formula & symmetry & method & remark & predicted band gap [eV] \\
\hline
FrCsPdCl2F4 & P21/m & ML-HSE06 & - & 3.1 \\
Ni2FeNbO6 & R3 & ML-HSE06 & - & 3.3 \\
Zn2Sb6Te4Se5S2 & P-3m1 & ML-HSE06 & - & 0.6 \\
TbSb6H24C12N3O6 & R3 & ML-HSE06 & 4f levels left out & 3.9 \\
C8H2O3Br2 & P-1 & ML-GW (G0W0@r2SCAN) & - & 4.5 \\
Y2W2O7 & R3m & ML-HSE06 & - & 1.2 \\
In2HgSe3 & Pmma & ML-HSE06 & - & 0.9 \\
W2AgNa3S8 & I-42m & ML-DD-r2SCANH with spin-orbit coupling & - & 3.0 \\
MgBaO2 & C2/c & ML-HSE06 & - & 4.7 \\
LaAsS & Pnma & ML-HSE06 & - & 0.3 \\
BaSr2Tl12S21 & Pmc21 & ML-HSE06 & - & 1.1 \\
RuBi3Cu2O9 & Cmmm & ML-HSE06 & - & 1.0 \\